# Values estimated by a neural network for known or invented materials (not simulated directly)

ML-DFT (r2SCAN) run on In5Ga (P4/mmm) finished: color coordinate L* = 96
ML-DFT (r2SCAN) run on Ga9Gd2TbSr6Si12 (P-4m2) finished: color coordinate L* = 75
ML-DFT (r2SCAN) run on InRu6Zr5 (Immm) finished: color coordinate L* = 76
ML-DFT (r2SCAN) run on Au3Y (Fm-3m) finished: color coordinate L* = 89
ML-DFT (r2SCAN) run on ZnSn3Ca2Sb4 (P-4m2) finished: color coordinate L* = 79
ML-DFT (r2SCAN) run on Sc2Zr3Re4 (P-3m1) finished: color coordinate L* = 78
ML-DFT (r2SCAN) run on Ga3ZnNi4La2 (P-4m2) finished: color coordinate L* = 80
ML-DFT (r2SCAN) run on Ca2Ag3PtSb4 (P-4m2) finished: color coordinate L* = 71
ML-DFT (r2SCAN) run on Fe11PdCa (C2/m) finished: color coordinate L* = 79
ML-DFT (r2SCAN) run on Al4RuY (Pmma) finished: color coordinate L* = 79
ML-DFT (r2SCAN) run on Ga2PtSc (Pnma) finished: color coordinate L* = 78
ML-DFT (r2SCAN) run on AgPd2Sr2 (C2/c) finished: color coordinate L* = 74
ML-DFT (r2SCAN) run on AuIn2Mg5Y2Ba5 (Pbam) finished: color coordinate L* = 79
ML-DFT (r2SCAN) run on Al2TiMg (P4/mmm) finished: color coordinate L* = 78
ML-DFT (r2SCAN) run on CuPd8La3 (R3m) finished: color coordinate L* = 77
ML-DFT (r2SCAN) run on Mg4ThCa (F-43m) finished: color coordinate L* = 87
ML-DFT (r2SCAN) run on Pd5GeSb (P4/mmm) finished: color coordinate L* = 82
ML-DFT (r2SCAN) run on ScRu2Sn2 (Pmmn) finished: color coordinate L* = 74
ML-DFT (r2SCAN) run on IrRhMn4 (I4/mmm) finished: color coordinate L* = 82
ML-DFT (r2SCAN) run on SnPd2Sb (P-6m2) finished: color coordinate L* = 84
ML-DFT (r2SCAN) run on Pd6La12Ge (Im-3) finished: color coordinate L* = 79
ML-DFT (r2SCAN) run on TaGe12Sn3 (Pmmm) finished: color coordinate L* = 80
ML-DFT (r2SCAN) run on BaPd3Sn2 (P6mm) finished: color coordinate L* = 75
ML-DFT (r2SCAN) run on Ga3AuMg3Ge2 (P-62m) finished: color coordinate L* = 84